Surrogate-model predictions

| compound | space group | case | functional | migration barrier [eV] |
|---|---|---|---|---|
| Al2O3 | R-3c | W migration by the interstitial mechanism, corundum, charge +4 | ML-predicted HSE06 | 4.17 |